Surrogate-model predictions for materials that may not exist:

When Pt₃Sn(111) on YF₃(111) is calculated with ML-r²SCAN+rVV10 (remark: this method failed a lab check), the work of separation W_sep is 0.56 J/m^2.

We ran ML-DD-r²SCANH with spin-orbit coupling on Zn₂RuCl₆ (#5) and found that its estimated energy gap is 4.43 eV.

When V_Pt migration in Zn₃PtO₅ (#29) (ion charge: 2, path: the easiest) is calculated with ML-HSE06 on a learned potential's paths, the Em is 2.32 eV.

We ran ML-r²SCAN+rVV10 with HSE06 band edges on P6/mmm YGa2(10-11) on R-3c AlF3(0001) (remark: this method failed a lab check) and found that its Schottky barrier to the conduction band is 2.94 eV.

We ran ML-r²SCAN+rVV10 on Mg₂GeTe₂Se (#6) and found that its bulk elastic modulus is 40.6 GPa.

We ran ML-r²SCAN+U on NiSb₃O₆ (#55) and found that its heat of formation is -1.39 eV/atom.

When I-42m Cu2CdSiTe4(103) on F-43m SiC(111)B is calculated with ML-r²SCAN+rVV10 with HSE06 band edges, the valence band discontinuity ΔEv (positive if higher in the film) is 1.10 eV.

When the (001) surface of Y2CuGe3 (Fmmm) is calculated with ML-r²SCAN+D4, the γ_surf is 1.29 J/m^2.

We ran ML-r²SCAN+rVV10 with HSE06 band edges on Ni(111) on BP(110) and found that its Schottky barrier to the conduction band is 1.37 eV.

We ran ML-r²SCAN with HSE06's shift on Sb-Se-S glass (27 at.% Se and 14 at.% S, balance Sb) (remark: a learned potential made the glass; this method failed a lab check) and found that its estimated optical gap E_opt from Tauc extrapolation is 0.57 eV.

We ran ML-r²SCAN+rVV10 on a film of cubic ScPtSb(100) on cubic AgBr(100) (remark: this method failed a lab check) and found that its work of separation W_sep is 1.09 J/m^2.

We ran ML-PBEsol on CaB₄ (#62) and found that its modulus of rigidity is 123 GPa.

When CaInAlSe4 (P4/nbm) is calculated with ML-r²SCAN+rVV10, the bulk elastic modulus is 37.6 GPa.

We ran ML-HSE06 on Na₂FeTcF₈ (#65) and found that its electronic contribution to the dielectric constant is 2.14.

We ran ML-r2SCAN on a neutral oxygen vacancy (VO) in Cu₃GeO₄ (#31) (O-rich regime) and found that its formation energy is 2.48 eV.

When Pb₂CdTeO₆ (#14) is calculated with ML-r²SCAN+rVV10, quasi-harmonic to first order, the average linear CTE at 300 K (r2SCAN) is 9.9 ×10⁻⁶ K⁻¹.

We ran ML-r²SCAN+rVV10 with HSE06 band edges on the Zn(10-10)/1L HfS₂ junction (remark: this method failed a lab check) and found that its Schottky barrier to the conduction band is 0.29 eV.

We ran ML-r²SCAN+rVV10 on SiBTiON glass (27.6 at.% Si, 9.6 at.% B, 2.8 at.% Ti, 30 at.% O and 30 at.% N) (remark: a learned potential made the glass) and found that its gravimetric density is 2.65 g/cm^3.

We ran ML-HSE06 on Se-Sb-Ge-Ga glass (20 at.% Sb, 13 at.% Ge and 12 at.% Ga, balance Se) (remark: a learned potential made the glass) and found that its estimated gap without tail states is 1.95 eV.

When ScTa₇Ga₁₆ (#1) is calculated with ML-r2SCAN, the modulus of rigidity is 84 GPa.

We ran ML-r²SCAN+rVV10 on Sn(100) on NaTaO₃(001) (remark: this method failed a lab check) and found that its work of separation W_sep is 0.53 J/m^2.

When the cubic TiN(100)/trigonal Si₃N₄(10-10) contact is calculated with ML-r²SCAN+rVV10 with HSE06 band edges (remark: this method failed a lab check), the Schottky barrier to the conduction band is 3.71 eV.

When the (20-1) facet of CuAu₈Ge₂ (#12) is calculated with ML-r2SCAN, the energy of nitrogen adsorption with the regularized-restored SCAN (r²SCAN) functional is 1.54 eV.

When a Hg₀.₂₅Zn₀.₂₅Mg₀.₅S/GaP₀.₁₈₇₅As₀.₈₁₂₅ heterostructure on a (110) GaAs substrate is calculated with ML-HSE06 with spin–orbit coupling (remark: this method failed a lab check), the valence band discontinuity ΔEv (positive if higher in the first layer) is -1.61 eV.

We ran an ML model of a dielectric-dependent hybrid with spin–orbit coupling on a Pb₀.₅Sr₀.₅SnO₃/SrSnO₃ heterostructure on a (001) BaSnO₃ substrate (remark: this method failed a lab check) and found that its valence band discontinuity ΔEv (positive if higher in the first layer) is 0.95 eV.

We ran ML-r²SCAN+rVV10 on PrNi₁₁Pd₁₀Rh₂ (#218) and found that its heat of formation is -0.04 eV/atom.

When MoGa (#123) is calculated with ML-r2SCAN (remark: without LO-TO splitting), the maximum zone-center phonon frequency (no LO-TO splitting) is 231 cm⁻¹.

When the (30-1) facet of IrSb₃S₆ (#11) is calculated with ML-r²SCAN+rVV10, the γ_surf is 0.31 J/m^2.

When PbRh₂O₅ (#14) is calculated with ML-HSE06, the estimated energy gap is 0.14 eV.

We ran ML-r2SCAN on Sc₂Nb₂Ir₃Pd₉ (#187) and found that its heat of formation is -0.58 eV/atom.

When the CoRh/amorphous HfO₂ interface is calculated with ML-r2SCAN (remark: a learned potential made the glass; this method failed a lab check), the EWF is 4.63 eV.

When a tetragonal PdSe(110)/cubic SrTiO₃(110) junction is calculated with ML-r²SCAN+rVV10 with HSE06 band edges, the valence band discontinuity ΔEv (positive if higher in the film) is 1.68 eV.